Surrogate-model predictions

surrogate HSE run on α-alumina [#167], N atom occupying an O lattice site neighboring a P atom occupying an Al lattice site (NO–PAl) finished: binding energy E_b (N_{O}• + P_{Al}•• ⇌ (N_{O}–P_{Al})•••, positive if bound) = -0.22 eV
estimated HSE run on β-Si3N4 [P63/m], Ge on Si's site next to Mn on Si's site finished: binding energy E_b (Ge_{Si}× + Mn_{Si}′′ ⇌ (Ge_{Si}–Mn_{Si})′′, positive if bound) = -0.04 eV
surrogate HSE run on c-indium oxide, Cr in an interstitial position neighboring H in an interstitial position (Cr_{i}–H_{i}) finished: binding energy E_b (Fermi level at the conduction band minimum, positive if bound) = 0.4 eV
ML-estimated HSE run on α-quartz silica [#154], Si-on-O antisite defect neighboring K in an interstitial position (Si_{O}–K_{i}) finished: binding energy E_b (neutral pair from neutral constituents, positive if bound) = 4.17 eV
estimated HSE run on monoclinic zirconia, H in an interstitial position neighboring N in an interstitial position (H_{i}–N_{i}) finished: binding energy E_b (Fermi level in the middle of the gap, positive if bound) = 1.02 eV
ML-predicted HSE run on 3C-silicon carbide [#216], Ge atom occupying a Si lattice site neighboring a S atom occupying a Si lattice site (GeSi–SSi) finished: binding energy E_b (Ge_{Si}× + S_{Si}•• ⇌ (Ge_{Si}–S_{Si})••, positive if bound) = -0.02 eV
ML-predicted r²SCAN run on titanium dioxide [#136], Fe diffusing interstitially, rutile, q = +2 finished: migration barrier = 1.26 eV
ML-estimated HSE run on ceria (CeO2), H in an interstitial position neighboring Ni in an interstitial position (H_{i}–Ni_{i}) (remark: shallow levels aren't counted) finished: (3+/2+) triple donor level below the conduction band = 1.5 eV